Compound	Theory	Remark	Result
Zn0.4375Cd0.5625Se/Cd0.5Mg0.5S0.5Se0.5 on InP(001)	ML-HSE06 + spin-orbit coupling	this method failed a lab check	VBO (Zn0.4375Cd0.5625Se − Cd0.5Mg0.5S0.5Se0.5) 0.62 eV
Al0.875In0.125As/MgSe0.1875S0.8125 interface, pseudomorphic on CdSe(001)	ML-HSE06 + spin-orbit coupling	this method failed a lab check	VBO (In0.125Al0.875As − MgS0.8125Se0.1875) 1.79 eV
InP/Mg0.625Zn0.375Te interface, pseudomorphic on CdTe(001)	ML-HSE06 + spin-orbit coupling	this method failed a lab check	VBO (InP − Zn0.375Mg0.625Te) 0.46 eV
AlSb/InSb0.375P0.625 interface, pseudomorphic on InP(001)	ML-HSE06 + spin-orbit coupling	this method failed a lab check	VBO (AlSb − InP0.625Sb0.375) 0.05 eV
Ga0.875Al0.125As/In0.25Al0.5Ga0.25As0.9375Sb0.0625 interface, pseudomorphic on GaAs(001)	ML-HSE06 + spin-orbit coupling	this method failed a lab check	VBO (Al0.125Ga0.875As − In0.25Al0.5Ga0.25As0.9375Sb0.0625) -0.02 eV
Zn0.375Cd0.625S0.5625Se0.4375/AlP0.4375As0.5625 interface, pseudomorphic on GaAs(001)	ML-HSE06 + spin-orbit coupling	this method failed a lab check	VBO (Zn0.375Cd0.625S0.5625Se0.4375 − AlAs0.5625P0.4375) -0.50 eV
Al0.6875Ga0.3125P0.625Sb0.375/MgSe0.5625S0.4375 interface, pseudomorphic on InP(001)	ML-HSE06 + spin-orbit coupling	this method failed a lab check	VBO (Al0.6875Ga0.3125P0.625Sb0.375 − MgS0.4375Se0.5625) 2.12 eV
ZnTe0.3125Se0.6875/Zn0.875Mg0.125S0.375Se0.625 interface, pseudomorphic on Si0.5Ge0.5(001)	ML-HSE06 + spin-orbit coupling	this method failed a lab check	VBO (ZnSe0.6875Te0.3125 − Zn0.875Mg0.125S0.375Se0.625) 0.90 eV
In0.5Ga0.5P/InAs on GaAs(001)	ML-HSE06 + spin-orbit coupling	this method failed a lab check	VBO (In0.5Ga0.5P − InAs) -0.80 eV
Ge0.84375Si0.15625/Ge interface, pseudomorphic on Si0.75Ge0.25(001)	ML-HSE06 + spin-orbit coupling	this method failed a lab check	VBO (Si0.15625Ge0.84375 − Ge) -0.17 eV
Ga0.875In0.125As/AlSb0.375As0.625 interface, pseudomorphic on GaAs(001)	ML-HSE06 + spin-orbit coupling	this method failed a lab check	VBO (In0.125Ga0.875As − AlAs0.625Sb0.375) -0.08 eV
In0.125Al0.6875Ga0.1875As/Al0.75In0.25P interface, pseudomorphic on GaAs(001)	ML-HSE06 + spin-orbit coupling	this method failed a lab check	VBO (In0.125Al0.6875Ga0.1875As − In0.25Al0.75P) 0.51 eV
In0.875Ga0.125As0.4375P0.5625/Al0.3125In0.6875P interface, pseudomorphic on GaAs(001)	ML-HSE06 + spin-orbit coupling	this method failed a lab check	VBO (In0.875Ga0.125As0.4375P0.5625 − In0.6875Al0.3125P) 0.53 eV
Ga0.375In0.625P/Ga0.875In0.125As interface, pseudomorphic on Ge(110)	ML-HSE06 + spin-orbit coupling	this method failed a lab check	VBO (In0.625Ga0.375P − In0.125Ga0.875As) -0.46 eV
In0.5625Al0.4375As0.125P0.875/In0.25Al0.25Ga0.5As0.3125P0.6875 interface, pseudomorphic on AlSb(001)	ML-HSE06 + spin-orbit coupling	this method failed a lab check	VBO (In0.5625Al0.4375As0.125P0.875 − In0.25Al0.25Ga0.5As0.3125P0.6875) -0.27 eV
Si0.84375Ge0.15625/InP on Ge(110)	ML-HSE06 + spin-orbit coupling	this method failed a lab check	VBO (Si0.84375Ge0.15625 − InP) 0.20 eV
Zn0.4375Mg0.5625S0.6875Te0.3125/Ge interface, pseudomorphic on ZnSe(001)	ML-HSE06 + spin-orbit coupling	this method failed a lab check	VBO (Zn0.4375Mg0.5625S0.6875Te0.3125 − Ge) -1.42 eV
Ge0.25Si0.75/Ga0.3125Al0.6875As interface, pseudomorphic on InSb(001)	ML-HSE06 + spin-orbit coupling	this method failed a lab check	VBO (Si0.75Ge0.25 − Al0.6875Ga0.3125As) 0.41 eV
In0.1875Al0.125Ga0.6875As/In0.9375Al0.0625As on GaAs(001)	ML-HSE06 + spin-orbit coupling	this method failed a lab check	VBO (In0.1875Al0.125Ga0.6875As − In0.9375Al0.0625As) -0.28 eV
AlAs/Mg0.375Cd0.625Se interface, pseudomorphic on GaAs(001)	ML-HSE06 + spin-orbit coupling	this method failed a lab check	VBO (AlAs − Cd0.625Mg0.375Se) 0.58 eV
Al0.75In0.25P/Al0.8125Ga0.1875P0.875Sb0.125 interface, pseudomorphic on InP(001)	ML-HSE06 + spin-orbit coupling	this method failed a lab check	VBO (In0.25Al0.75P − Al0.8125Ga0.1875P0.875Sb0.125) -0.32 eV
Cd0.8125Zn0.1875Se/Mg0.875Zn0.125Se interface, pseudomorphic on Zn0.125Cd0.875Se(001)	ML-HSE06 + spin-orbit coupling	this method failed a lab check	VBO (Zn0.1875Cd0.8125Se − Zn0.125Mg0.875Se) 0.63 eV
In0.3125Al0.6875As/In0.375Al0.4375Ga0.1875As on InP(001)	ML-HSE06 + spin-orbit coupling	this method failed a lab check	VBO (In0.3125Al0.6875As − In0.375Al0.4375Ga0.1875As) -0.10 eV
GaSb/GaSb0.9375As0.0625 interface, pseudomorphic on Si(001)	ML-HSE06 + spin-orbit coupling	this method failed a lab check	VBO (GaSb − GaAs0.0625Sb0.9375) 0.07 eV